Estimated by a model fitted to DFT

We ran ML-r2SCAN+rVV10 on the cubic K(110)/hexagonal AlTi₄N₃(0001) interface and found that its work per unit area to separate the interface into two free surfaces is 1.1 J m-2.

When the monoclinic ZrTe₃(001)/orthorhombic VB(001) interface is calculated with ML-r2SCAN+rVV10, the work per unit area to separate the interface into two free surfaces is 1.7 J m-2.

When P63/mmc RhTe(10-10) on P4/mmm CoPt(001) is calculated with ML-r2SCAN+rVV10, the work per unit area to separate the interface into two free surfaces is 2.7 J m-2.

When the cubic Nb₃Au(100)/cubic Nb(110) interface is calculated with ML-r2SCAN+rVV10, the work per unit area to separate the interface into two free surfaces is 4.4 J m-2.